Compound & Space group & Method & Minimum reflectance of the dip [%] \\
\hline
orthorhombic Zn$_{2}$Al$_{6}$Hf$_{6}$NdLa$_{7}$ & Pmm2, #25 & ML-r2SCAN & 56.0 \\
orthorhombic SnCuCa & Pnma, #62 & ML-r2SCAN & 42.5 \\
monoclinic CaMg$_{2}$Ge$_{2}$N$_{2}$ & P2$_{1}$/m, #11 & ML-r2SCAN & 25.6 \\
rhombohedral Pt$_{10}$Nb$_{5}$Zr$_{3}$Mg$_{2}$ & R3m, #160 & ML-r2SCAN & 48.3 \\